Machine-learning estimates, not calculations

ML-estimated r2SCAN+rVV10 gives cubic Ge (110) on an orthorhombic Sc2Te3 (001) substrate a work of separation of 1.12 J m-2.
ML-estimated r2SCAN+rVV10 predicts that monoclinic Nb6C5 (021) on a hexagonal NbAu2 (11-20) substrate has a work of separation of 3.22 J m-2.
ML-estimated r2SCAN+rVV10 predicts that P63mc GaN(11-20) on P4/nmm CaHCl(001) has a work of separation of 0.92 J m-2.
ML-estimated r2SCAN+rVV10 gives Ni (001) on top of C-terminated WC (0001) (tungsten carbide structure) (remark: this method has passed no lab check, and failed one on pairs that react) a work of separation of 6.43 J m-2.
ML-estimated r2SCAN+rVV10 predicts that P6/mmm SrPd5(0001) on Fd-3m YPt2(111) has a work of separation of 4.74 J m-2.
ML-estimated r2SCAN+rVV10 predicts that I4/mcm V5Si3(110) on P63/mmc Ti2AlC(0001) has a work of separation of 4.25 J m-2.
ML-estimated r2SCAN+rVV10 predicts that tetragonal Ta3B2 (111) on a hexagonal CaIn2P2 (0001) substrate (remark: this method failed a lab check: work of separation) has a work of separation of 2.66 J m-2.
ML-estimated r2SCAN+rVV10 gives Mg (0001) on top of ZrSi2 (001) (C49 structure) (remark: this method has passed no lab check, and failed one on pairs that react) a work of separation of 1.89 J m-2.
ML-estimated r2SCAN+rVV10 gives monoclinic NbTe2 (20-1) on an α-MoB (001) substrate a work of separation of 1.48 J m-2.
ML-estimated r2SCAN+rVV10 predicts that rhombohedral CuInO2 (11-20) on a cubic Ag2O (110) substrate has a work of separation of 1.58 J m-2.
ML-estimated r2SCAN+rVV10 predicts that hexagonal WB2 (0001) on a hexagonal AlN (0001)A substrate (remark: this method failed a lab check: work of separation) has a work of separation of 4.48 J m-2.
ML-estimated r2SCAN+rVV10 predicts that P-3m1 ZrTe2(0001) on Pm-3m MgAu(111) has a work of separation of 0.87 J m-2.